non-crystalline aluminum silicon zirconium strontium oxide (Si/(Al+Si+Zr+Sr) = 0.29, Zr/(Al+Si+Zr+Sr) = 0.11, Sr/(Al+Si+Zr+Sr) = 0.09); ML-r2SCAN+rVV10 (remark: a learned potential made the glass); modulus of elasticity in tension: 100 GPa
non-crystalline Te-Se-Ge (41 at.% Se and 15 at.% Ge, balance Te); ML-r2SCAN+rVV10 (remark: a learned potential made the glass); modulus of elasticity in tension: 16.5 GPa